# Approximate values from a learned model for materials that may not exist (not simulated directly)

Fe4Ag7BPd8Pt (P-3m1) | ML-r²SCAN | daylight through a 10 nm film 27 %
SrO9Pd2 (I41/amd) | ML-r²SCAN | daylight through a 10 nm film 73 %
Sr3Cu4Ga4 (Immm) | ML-r²SCAN | daylight through a 10 nm film 41 %
Ge3AlN (C2/m) | ML-r²SCAN | daylight through a 10 nm film 34 %
Hf6IrAs2 (P-62m) | ML-r²SCAN | daylight through a 10 nm film 21 %
Nb2PdSi2 (C2/m) | ML-r²SCAN | daylight through a 10 nm film 22 %
YV2S6 (P-31m) | ML-r²SCAN | daylight through a 10 nm film 42 %
Ca3Cu6In5 (Immm) | ML-r²SCAN | daylight through a 10 nm film 30 %
LaAuPdNb2 (P21/m) | ML-r²SCAN | daylight through a 10 nm film 21 %
AsY2SnC (P4/mmm) | ML-r²SCAN | daylight through a 10 nm film 36 %
Sc4Cu2In3 (C2/m) | ML-r²SCAN | daylight through a 10 nm film 29 %
ScRu2As2 (P4/nmm) | ML-r²SCAN | daylight through a 10 nm film 23 %
Ru2AlB2 (I4/mmm) | ML-r²SCAN | daylight through a 10 nm film 37 %
Sc7Ga4Fe3Rh5Au3 (I4/m) | ML-r²SCAN | daylight through a 10 nm film 24 %
Ca3HoPd4 (Im-3m) | ML-r²SCAN | daylight through a 10 nm film 49 %
CuSbPSe (R-3m) | ML-r²SCAN+rVV10 | daylight through a 10 nm film 51 %
ScGaSb2 (C2221) | ML-r²SCAN+rVV10 | daylight through a 10 nm film 19 %
MgHf3CN3 (Pm-3m) | ML-r²SCAN | daylight through a 10 nm film 76 %
Sr2Pd4Ge3Sb (P-4m2) | ML-r²SCAN | daylight through a 10 nm film 44 %
ScPdCuZn2 (P-3m1) | ML-r²SCAN | daylight through a 10 nm film 39 %
MgHf2Pd2 (P4/mbm) | ML-r²SCAN | daylight through a 10 nm film 26 %
Bi2OsO6 (P63/m) | ML-r²SCAN | daylight through a 10 nm film 69 %
Hf2MnS3 (P-4m2) | ML-r²SCAN | daylight through a 10 nm film 41 %
Na3La2Gd2Rh3 (P21) | ML-r²SCAN | daylight through a 10 nm film 31 %
Sc4GeNTe2 (P2/m) | ML-r²SCAN+rVV10 | daylight through a 10 nm film 37 %
Zr6Al3Zn2Pd6Au (P1) | ML-r²SCAN | daylight through a 10 nm film 20 %
ScTi4Mn2Mo3Au2 (P21/m) | ML-r²SCAN | daylight through a 10 nm film 18 %
Ca5Au2Cd (I4/mcm) | ML-r²SCAN | daylight through a 10 nm film 45 %
Pd3BiSb2 (Cmcm) | ML-r²SCAN | daylight through a 10 nm film 31 %
Cu3Au4Ga (Cmmm) | ML-r²SCAN | daylight through a 10 nm film 38 %
TiVPt6 (P4mm) | ML-r²SCAN | daylight through a 10 nm film 10 %
Ca2Ag3Co2 (C2/m) | ML-r²SCAN | daylight through a 10 nm film 30 %